Estimates, from a fitted model

ML-estimated thermal conductivity k [W/(m K)]
Al₃Nb₃SO₁₅ is 2.26
Ca2GdNbO6 is 1.97
Dy₀.₂₆Tb₀.₇₄H₃O₃ is 2.43
CdFe2S3 is 2.86
ZnLaTeO is 2.48
Pnma PPd2 is 14.6
Cu₆Sr₄CO₁₂ is 2.22
Sr4ErB3O10 is 1.56
Hg₂Eu₃Ba₂Se₇ is 0.76
Pm3̄m KLa₀.₂In₀.₈Ti₂O₆ is 3.18
CeTe₁.₈₅₂₅Se₀.₀₉₇₅ is 3.03
IrErSb is 8.4
Ga₃TbK₃IO₇ is 1.90
Zr₂Lu₄Sm₂Te₁₃ is 0.72
Si₇Ta₃ is 23.3
P6₃/mmc ClRhP₂ is 9.9